1. AlAs0.6875P0.3125/Zn0.625Cd0.375S0.5Se0.5 on GaAs(001): ML-HSE06 + SOC (remark: this method failed a lab check) conduction band offset ΔEc (positive if lower in AlAs0.6875P0.3125) -0.32 eV
2. I-42d AgGaTe2(101) contacted by Pnma NiGe(001), lattice match 2: ML-r2SCAN+rVV10 with HSE06 band edges (remark: this method failed a lab check) electron injection barrier 0.53 eV